Rough figures, taken from calculations and perturbed at random

{"formula": "wurtzite GaN", "case": "first-neighbour pair formed by the Mg-on-Ga substitution and Zn substituting for Ga", "xc": "approximate HSE06", "fixed-charge binding energy (q = 0) [eV]": 0.06}
{"formula": "polar orthorhombic HfO2", "case": "C_O-Si_Hf pair", "xc": "approximate HSE06", "defect-pair binding energy for C_O(-2) + Si_Hf(0) → C_O–Si_Hf(-2) [eV]": 1.55}
{"formula": "4H-SiC", "case": "H_i defect with As on the Si sublattice as its nearest neighbour", "xc": "approximate HSE06", "binding energy (positive if they attract) (As_Si(+1) + H_i(-1) → As_Si–H_i(0)) [eV]": 0.1}
{"formula": "theta-Al2O3", "case": "Hf substituting for Al with the Al monovacancy as its nearest neighbour", "xc": "approximate HSE06", "remark": "v_Al(-3) may not be converged", "binding energy at E_F = the conduction band's bottom [eV]": 0.38}